Learned estimates of DFT results for materials that may not exist (not calculations).

With ML-r²SCAN, we obtain for Sr2Zn2Al (C2/c) an imaginary part of the dielectric constant due to interband transitions at 1.5 eV of 25.5.
Calculations on La8Mg2Ge (C2/m) with ML-r²SCAN yield an imaginary part of the dielectric constant due to interband transitions at 1.5 eV of 32.2.
Calculations on Hf5Ti5Nb3Zn5Mo2 (Immm) with ML-r²SCAN yield an imaginary part of the dielectric constant due to interband transitions at 1.5 eV of 31.2.
With ML-r²SCAN, we obtain for TiMnZn2Fe2P2 (Fmm2) an imaginary part of the dielectric constant due to interband transitions at 1.5 eV of 26.0.